Approximate values from a learned model for real and hypothetical materials

Calculations on TlPTeO5 (P-1, triclinic) with ML-r2SCAN, quasi-harmonic to first order yield a mean linear thermal expansion coefficient at 300 K from r2SCAN of 18 ppm/°C. Calculations on a neutral H vacancy defect (VH) in C8H4O4Zn (P2_1/c, monoclinic) (H-rich limit) with ML-r²SCAN yield a defect formation energy of 2.5 eV. Calculations on SrPa2O6 (P1, triclinic) with ML-r2SCANh yield an ε_inf of 4.4. Calculations on Y2Pd4CuSn3 (P-4m2, tetragonal) with ML-r²SCAN yield a predicted band-gap energy of 0.0 eV. With an ML model of a learned potential, we obtain for melt-quenched amorphous 94.7SiO2·5.3Sc2O3 a volumetric mass density of 2.3 g cm⁻³. With ML-r²SCAN, we obtain for a neutral K vacancy defect (VK) in KPb7Ti15TcO40 (Cm, monoclinic) (K-rich limit) a defect formation energy of 2.7 eV. With ML-r2SCAN+rVV10 with HSE06 band edges, we obtain for a tetragonal Sr2TiO4(001)/cubic SrN2O6(100) junction a barrier height for holes going from Sr2TiO4 to SrN2O6 of 3.8 eV. With an ML model of the study of a defect (r2SCAN, against HSE06's band edges), we obtain for interstitial Na (Na_i) in GaTaO4 (P-1, triclinic) (remark: further charges may be stable) a defect formation energy E_f (EF at midgap, most favorable chemical potentials) of 1.3 eV.